Estimated by a model fitted to DFT

Task: estimate the surrogate r2SCAN+rVV10 result for a titanium disilicide (021) (Cmcm)/nickel arsenide (10-11) (P63/mmc) junction.
Answer: work of separation 2.5 J/m²

Task: estimate the surrogate r2SCAN+rVV10 result for a V6C5(0001) (P3112)/thallium antimony telluride (0001) (R-3m) junction (remark: this method failed a lab check: work of separation).
Answer: work of separation 0.8 J/m²

Task: estimate the surrogate r2SCAN+rVV10 result for P63/mmc CuS(0001) on I4/mmm TiGa3(101).
Answer: work of separation 1.9 J/m²

Task: estimate the surrogate r2SCAN+rVV10 result for an aluminum fluoride (10-14) (R-3c)/magnesium aluminate (110) (Fd-3m) junction.
Answer: work of separation 1.5 J/m²

Q: What does surrogate r2SCAN+rVV10 give for a CoSn(10-10) (P6/mmm)/Pd7Se4(110) (P21212) junction?
A: The work of separation is 3 J/m².

Task: estimate the surrogate r2SCAN+rVV10 result for a bismuth iridate (111) (Fd-3m)/nickel monoaluminide (111) (Pm-3m) junction.
Answer: work of separation 3.1 J/m²

Q: What does surrogate r2SCAN+rVV10 give for a Pd7Se4(010) (P21212)/tantalum pentoxide (100) (C2/c) junction (remark: this method failed a lab check: work of separation)?
A: The work of separation is 0.7 J/m².

Q: What does surrogate r2SCAN+rVV10 give for a SrZn2P2(0001) (P-3m1)/palladium thiophosphate (0001) (P-3m1) junction?
A: The work of separation is 0.2 J/m².

Q: What does surrogate r2SCAN+rVV10 give for a LaPd3(110) (Pm-3m)/BaHfN2(001) (P4/nmm) junction (remark: this method failed a lab check: work of separation)?
A: The work of separation is 1.6 J/m².

Task: estimate the surrogate r2SCAN+rVV10 result for a trivanadium silicide (111) (Pm-3n)/thorium dioxide (111) (Fm-3m) junction (remark: this method failed a lab check: work of separation).
Answer: work of separation 2.3 J/m²

Q: What does surrogate r2SCAN+rVV10 give for Pmn21 WTe2(001) on P-31m Ta2N(10-10)?
A: The work of separation is 1.4 J/m².

Q: What does surrogate r2SCAN+rVV10 give for a sodium iodide (110) (Fm-3m)/SiGe(110) (F-43m) junction?
A: The work of separation is 0.4 J/m².